Q: What does ML-r2SCAN give for triclinic C22H18O8 [P-1] (at a temperature of 300 K)?
A: The κL (isotopically pure) is 1.66 W/mK.

Task: estimate the ML-r2SCAN result for Li2Al2SeS3 [C2] (temperature: 300).
Answer: κL (avg., isotopically pure, 300 K, r2SCAN-BTE) 13.2 W/mK

Task: estimate the ML-r2SCAN+U result for orthorhombic Bi7Co16Ga8SbO40 [Aem2] (at a temperature of 300 K).
Answer: κL (isotopically pure) 3.5 W/mK

Task: estimate the ML-r2SCAN result for scheelite thulium vanadate (at a temperature of 300 K).
Answer: κL (isotopically pure) 6.7 W/mK

Q: What does ML-r2SCAN+rVV10 give for orthorhombic LaI2Cl [Cmcm]?
A: The κL (avg., isotopically pure, 300 K, r2SCAN-BTE) is 1.96 W/mK.

Task: estimate the ML-r2SCAN+rVV10 result for tetragonal Cd4NaP3 [P4/mmm].
Answer: κL (avg., isotopically pure, 300 K, r2SCAN-BTE) 1.01 W/mK

Task: estimate the ML-r2SCAN result for tetragonal Ba3MgTe4 [I-42m] (temperature: 300).
Answer: κL (avg., isotopically pure, 300 K, r2SCAN-BTE) 1.24 W/mK

Task: estimate the ML-r2SCAN+rVV10 result for Nd2In2GaBiSb2N8 [P21/m] (at 300 K).
Answer: κL (isotopically pure) 5.6 W/mK

Task: estimate the ML-r2SCAN result for trigonal Nd2TeSe2 [P3121].
Answer: κL (avg., isotopically pure, 300 K, r2SCAN-BTE) 1.49 W/mK

Q: What does ML-r2SCAN give for monoclinic Mo2CaO7 [P21/c] (at a temperature of 300 K)?
A: The κL (isotopically pure) is 0.74 W/mK.

Q: What does ML-r2SCAN+rVV10 give for cubic Zn9Mg18Te16Se7S4 [F-43m] (at a temperature of 300 K)?
A: The κL (isotopically pure) is 6.7 W/mK.

Task: estimate the ML-r2SCAN+rVV10 result for orthorhombic AgCe3Li2Ba3Se9 [C222] (temperature: 300).
Answer: κL (avg., isotopically pure, 300 K, r2SCAN-BTE) 1.12 W/mK

Task: estimate the ML-r2SCAN result for Ca3PbSe4 [P2/c] (at 300 K).
Answer: κL (isotopically pure) 3.09 W/mK

Task: estimate the ML-r2SCAN+rVV10 result for monoclinic In6Al2Mg2As2Se3S8 [P21] (at a temperature of 300 K).
Answer: κL (isotopically pure) 4.3 W/mK

Q: What does ML-r2SCAN+U give for NiMn2(PO4)3 [P-1] (at 300 K)?
A: The κL (isotopically pure) is 2.26 W/mK.

Task: estimate the ML-r2SCAN result for rhombohedral B6Sb [R-3m].
Answer: κL (avg., isotopically pure, 300 K, r2SCAN-BTE) 112 W/mK

Task: estimate the ML-r2SCAN+rVV10 result for monoclinic InCs3S3 [C2/m].
Answer: κL (avg., isotopically pure, 300 K, r2SCAN-BTE) 0.43 W/mK

Q: What does ML-r2SCAN+rVV10 give for tetragonal In2LiPTe2 [I-4m2] (temperature: 300)?
A: The κL (avg., isotopically pure, 300 K, r2SCAN-BTE) is 8.0 W/mK.

Q: What does ML-r2SCAN give for monoclinic Co2CaF6 [C2/c] (at a temperature of 300 K)?
A: The κL (isotopically pure) is 2.52 W/mK.

Q: What does ML-r2SCAN give for tetragonal Ti4MgBaSiN8 [P4mm] (at a temperature of 300 K)?
A: The κL (isotopically pure) is 8.3 W/mK.

Q: What does ML-r2SCAN+rVV10 give for trigonal Mg3SrTe4 [P3m1]?
A: The κL (avg., isotopically pure, 300 K, r2SCAN-BTE) is 4.0 W/mK.

Task: estimate the ML-r2SCAN result for orthorhombic AlCuCa2O5 [Ima2] (at a temperature of 300 K).
Answer: κL (isotopically pure) 4.2 W/mK

Task: estimate the ML-r2SCAN result for NaAs [P212121] (at 300 K).
Answer: κL (isotopically pure) 0.85 W/mK

Task: estimate the ML-r2SCAN+rVV10 result for monoclinic Rh3Ni2CoRb3Se9 [P21/m] (at a temperature of 300 K).
Answer: κL (isotopically pure) 2.07 W/mK